Machine-learning estimates, not calculations

With ML-estimated r2SCAN+rVV10, we obtain for Cu2MgSiSe4 (010) [Pmn21]/GdNbO4 (22-1) [C2/c] a work of separation of 0.73 J m⁻².
With ML-estimated r2SCAN+rVV10, we obtain for CuInO2 (01-12) [R-3m]/OsP2 (001) [Pnnm] a work of separation of 1.74 J m⁻².
Calculations on Fe2B (001) [I4/mcm]/ZrGeO4 (001) [I41/a] with ML-estimated r2SCAN+rVV10 (remark: this method failed a lab check: work of separation) yield a work of separation of 2.01 J m⁻².
With ML-estimated r2SCAN+rVV10, we obtain for FeAl3Si2 (110) [Pbcn]/Si2N2O (010) [Cmc21] (remark: this method failed a lab check: work of separation) a work of separation of 2.49 J m⁻².
With ML-estimated r2SCAN+rVV10, we obtain for Ta5Si3 (101) [I4/mcm]/BaMg2Bi2 (0001) [P-3m1] (remark: this method failed a lab check: work of separation) a work of separation of 1.86 J m⁻².
With ML-estimated r2SCAN+rVV10, we obtain for NdHg (111) [Pm-3m]/ZrTe (10-10) [P-6m2] a work of separation of 1.24 J m⁻².
With ML-estimated r2SCAN+rVV10, we obtain for P63/mcm Zr5Si3(10-10) on I4/mcm BaTe2(112) (remark: this method failed a lab check: work of separation) a work of separation of 2.14 J m⁻².
With ML-estimated r2SCAN+rVV10, we obtain for P63/mmc Tm(10-10) on I41/a BaWO4(101) (remark: this method failed a lab check: work of separation) a work of separation of 1.24 J m⁻².
With ML-estimated r2SCAN+rVV10, we obtain for LiPb (11-20) [R-3m]/SiTe2 (0001) [P-3m1] a work of separation of 0.76 J m⁻².
With ML-estimated r2SCAN+rVV10, we obtain for C2/c Al2Ge2O7(110) on P-3m1 MgBe2N2(0001) a work of separation of 1.23 J m⁻².
Calculations on LiZn (111) [Fd-3m]/AuSn (10-10) [P63/mmc] with ML-estimated r2SCAN+rVV10 yield a work of separation of 1.69 J m⁻².
With ML-estimated r2SCAN+rVV10, we obtain for NiSb (10-10) [P63/mmc]/V2GaC (0001) [P63/mmc] a work of separation of 3.03 J m⁻².
Calculations on Mo2N (101) [I41/amd]/CdZnTe2 (100) [P-4m2] [zincblende (110)] with ML-estimated r2SCAN+rVV10 (remark: this method failed a lab check: work of separation) yield a work of separation of 2.25 J m⁻².
With ML-estimated r2SCAN+rVV10, we obtain for Imm2 Cu2GeTe3(010) on I41/amd TiO2(101) (remark: this method failed a lab check: work of separation) a work of separation of 0.29 J m⁻².
Calculations on Mo(110) on CoSi2(110) (fluorite structure) with ML-estimated r2SCAN+rVV10 (remark: this method has passed no lab check, and failed one on pairs that react) yield a work of separation of 4.4 J m⁻².
With ML-estimated r2SCAN+rVV10, we obtain for Ni2Si (100) [Pnma]/Zn3Mo2O9 (001) [P21/m] (remark: this method failed a lab check: work of separation) a work of separation of 1.54 J m⁻².